# Estimates from a network trained on simulations (not calculations)

At the ML-r²SCAN level, the gadolinium bismuth scandium oxide Gd15Bi16ScO48 [R3, rhombohedral] (T = 300 K) shows a phonon frequency below which 50% of the heat is carried of 31 cm-1.

At the ML-r²SCAN level, SrMgAsF [P4/nmm] (at 300 K) shows a phonon frequency below which 50% of the heat is carried of 69 cm-1.

According to ML-r2SCAN+rVV10, CsCaBr3 [Cmmm] (at 300 K) has a phonon frequency below which 50% of the heat is carried of 51 cm-1.

According to ML-r2SCAN+rVV10, GaPSeS3 [P1] (at 300 K) has a phonon frequency below which 50% of the heat is carried of 45 cm-1.

According to ML-r²SCAN, MgAuF5 [P-1] (at 300 K) has a phonon frequency below which 50% of the heat is carried of 54 cm-1.

According to ML-r²SCAN, Sr3P6O6N8 [P-3, trigonal] (T = 300 K) has a phonon frequency below which 50% of the heat is carried of 80 cm-1.

According to ML-r²SCAN, the calcium magnesium ruthenium oxide Ca3MgRuO6 [R-3c, rhombohedral] (T = 300 K) has a phonon frequency below which 50% of the heat is carried of 83 cm-1.

According to ML-r²SCAN, silver niobium oxide [Pna2_1, orthorhombic] (T = 300 K) has a phonon frequency below which 50% of the heat is carried of 101 cm-1.

At the ML-r²SCAN level, barium sulfite [R3m, rhombohedral] (T = 300 K) shows a phonon frequency below which 50% of the heat is carried of 47 cm-1.

At the ML-r2SCAN+rVV10 level, Ba19Sn3As6O16 [P4/mmm, tetragonal] (T = 300 K) shows a phonon frequency below which 50% of the heat is carried of 35 cm-1.

At the ML-r2SCAN+rVV10 level, AgCuZnSiSe4 [I-4, tetragonal] (T = 300 K) shows a phonon frequency below which 50% of the heat is carried of 26 cm-1.

At the ML-r²SCAN level, InGaTeO6 [P-31c] (at 300 K) shows a phonon frequency below which 50% of the heat is carried of 71 cm-1.